Task: estimate the ML-r²SCAN with HSE06 band edges result for substitutional yttrium on the zirconium site (Y_Zr) in tetragonal Zr₃GeO₈ (I4̄2m) (growth conditions giving the lowest defect formation energy) (remark: further charges may be stable).
Answer: defect formation energy at mid-gap -0.27 eV